| formula | functional | remark | Young's modulus [GPa] |
|---|---|---|---|
| amorphous Ni0.54Mo0.25Si0.17B0.04 alloy | ML-r2SCAN | a learned potential made the glass; the modulus is about 15% above a fully relaxed glass's | 160 |
| amorphous Hf64Al23Y13 oxynitride with 50% N | ML-r2SCAN+rVV10 | a learned potential made the glass | 155 |